These calculated values have been blurred a little, so none is exact

polar orthorhombic HfO2, Sr substituting for Hf next to Mg occupying one Hf site by approximate HSE06 (remark: the host may rearrange around Mg_Hf–Sr_Hf(-2)) → energy gain upon Mg_Hf(-2) + Sr_Hf(0) → Mg_Hf–Sr_Hf(-2) 1.38 eV
β-Ga2O3, Fe on Ga's site next to Mg on Ga's site by approximate HSE06 → neutral-state association energy 0.57 eV